formula; space group; theory; plasma energy ħω_p [eV]
Sc32Zn3Pd21Pt16; P2/c, #13; ML-r2SCAN; 3.27